Properties predicted by machine learning.

* Fe5Cr7 (P4/mmm): ML-r2SCAN+rVV10 shear modulus of elasticity 98 GPa
* Ca5Cu5Bi2TeO16 (P-1): ML-r²SCAN ΔHf -1.77 eV/atom
* Cd3MgS4 (I-43m): ML-r²SCAN static dielectric constant κ 8.4
* Sr4SiN4 (P21/c): ML-r²SCAN (remark: without LO-TO splitting) highest-frequency Γ mode without LO–TO splitting 755 cm-1
* LaS on β-Ga2O3(-201): ML-r2SCAN with HSE06 band edges (remark: this method failed a lab check) n-type Schottky barrier -0.18 eV
* Na5Cd4ReO10 (C2/m), (112) surface: an ML model of the study of adsorption in HSE06 (starting from r2SCAN's structures) OH adsorption energy (HSE06) 1.10 eV
* Cu2HgGeTe4 (I-4), point defect V_Cu: ML-DD-RSH-CAM (remark: further charges may be stable) transition level ε(0/-) measured from the VBM 0.00 eV
* HgCdO2(100)/Ge(100) interface, fit 3: ML-r2SCAN+rVV10 with HSE06 band edges Ev(HgCdO2) - Ev(Ge) -1.75 eV
* TiTaO4 (P21/c): ML-r²SCAN (remark: without LO-TO splitting) highest-frequency Γ mode without LO–TO splitting 831 cm-1
* SiRu on top of HfO2: ML-r²SCAN (remark: a learned potential made the glass; this method failed a lab check) effective work function 4.09 eV
* hafnium scandium zirconium lanthanum oxide glass (Sc/(Hf+Sc+Zr+La) = 0.13, Zr/(Hf+Sc+Zr+La) = 0.13, La/(Hf+Sc+Zr+La) = 0.05): ML-r2SCAN with HSE06's shift (remark: a learned potential made the glass; this method failed a lab check) estimated Tauc bandgap Eg 5.38 eV
* CaTi2SnO6 (Pmc21): ML-r²SCAN ion-clamped dielectric constant (r²SCAN) 6.05
* Zn2SiO4 (Imma): ML-r²SCAN ion-clamped dielectric constant 3.59
* amorphous W68Al32 oxide: ML-r2SCAN+rVV10 (remark: a learned potential made the glass) mass density ρm 4.92 g/cc
* silicon tin sodium oxide glass (Si0.85Sn0.08Na0.07O1.895): ML-r2SCAN+rVV10 (remark: a learned potential made the glass) E 64 GPa
* Cu5ScO4 (P21/c): ML-r²SCAN (remark: without LO-TO splitting) highest-frequency Γ mode without LO–TO splitting 675 cm-1
* TiPtSi (F-43m), (100) face, from the bulk band edges: ML-r²SCAN ionization potential (IP) 4.93 eV
* SrSn4O8 (R-3m), point defect V_Sr^{×}, Sr-rich: ML-r2SCAN+U formation enthalpy 6.46 eV
* Sc2O2Se (P63/mmc), point defect N_O, in the growth that favours it most: ML-r2SCAN with HSE06 band edges (remark: further charges may be stable) formation energy with the Fermi level at midgap 0.30 eV
* crystalline ZrC on top of HfSiO4, with 4.5 O/nm² at the interface: ML-r²SCAN (remark: a learned potential made the glass) ideal work of separation with unrelaxed surfaces 2.08 J/m^2
* La2O2Se(0001) deposited on BaZnO2(0001): ML-r2SCAN+rVV10 (remark: this method failed a lab check) work per unit area to separate the interface into two free surfaces 1.37 J/m^2
* Pr2O2Se (P-3m1), point defect V_Pr^{×}, Pr-rich: ML-r²SCAN formation enthalpy 10.70 eV
* In0.1875Al0.8125P0.8125Sb0.1875/Ga0.1875In0.8125P on In0.125Al0.875Sb(001): ML-HSE06 + spin-orbit coupling (remark: this method failed a lab check) Ev(In0.1875Al0.8125P0.8125Sb0.1875) - Ev(In0.8125Ga0.1875P) 0.10 eV
* Ag2P7 (P-62c), point defect V_Ag: ML-r2SCAN+rVV10 with HSE06 band edges (remark: further charges may be stable) transition level ε(0/-) measured from the VBM 0.06 eV